Machine-learning estimates, not calculations

formula; space group; system; functional; result
corundum (Al2O3); -; Ge substituting for Al as a nearest neighbour of Li at a site normally held by Al; estimated HSE06; complex binding energy with E_F at the valence band's top -0.21 eV
bixbyite In2O3; Ia-3; Zr on In's site next to interstitial Li; surrogate HSE06; binding energy of the neutral pair -0.35 eV
hexagonal GaN; -; interstitial F beside Y at a Ga site; surrogate HSE06; binding energy (positive if they attract) (Fermi level at mid-gap) 0.76 eV
cubic BN; -; complex of a zirconium atom occupying a boron site and an O_i interstitial; ML-estimated HSE06; reaction energy gain for Zr_B(+1) + O_i(0) → Zr_B–O_i(+1) 1.01 eV